Machine-learning estimates:

When P solute in hcp Co at 650 K is calculated with ML-DFT-r2SCAN, the grain boundary segregation free energy is -0.78 eV.
We ran ML-DFT-HSE06 on a vacant Zn site in Zn₂GeSiAs₄ in I-4 (remark: further charges may be stable) and found that its acceptor ionization energy (−/0) is 0.09 eV.
We ran ML-DFT-r2SCAN on Al₁₀Ge₃P₁₂Ir₅ in R3m and found that its formation energy per atom is -0.61 eV atom⁻¹.
We ran ML-DFT-r2SCAN on TiSn7O16 in R-3 and found that its electron effective mass is 0.32 m_0.